1. orthorhombic Ag$_{2}$PbSe$_{3}$ [Cmc2$_{1}$]: ML-HSE06 predicted band gap 0.05 eV
2. orthorhombic Rb$_{3}$InBi$_{2}$ [Ibam]: ML-HSE06 predicted band gap 0.44 eV
3. Ca2ThTcO6 [P21/c]: ML-HSE06 predicted band gap 3.07 eV
4. orthorhombic Ca$_{3}$O$_{2}$Se [Cmcm]: ML-HSE06 predicted band gap 3.60 eV
5. rhombohedral ZnSbS$_{3}$Cl [R$\bar{3}$]: ML-HSE06 predicted band gap 2.40 eV
6. Tl(OH)F2·H2O [Cm]: ML-HSE06 predicted band gap 3.41 eV
7. Cs3GaO3 [Pc]: ML-DD-r2SCANH with spin-orbit coupling predicted band gap 5.60 eV
8. trigonal RbInGa$_{2}$Cl$_{8}$ [P$\bar{3}$]: ML-HSE06 predicted band gap 4.65 eV
9. triclinic BaMgMn$_{2}$C$_{2}$O$_{12}$ [P$\bar{1}$]: ML-HSE06 predicted band gap 2.75 eV
10. orthorhombic TlBrH [Fmm2]: ML-HSEsol predicted band gap 3.14 eV
11. monoclinic Mg$_{6}$WN$_{8}$Se [Pm]: ML-HSE06 predicted band gap 3.88 eV
12. Ti2GeO6 [P-31m]: ML-HSE06 predicted band gap 3.06 eV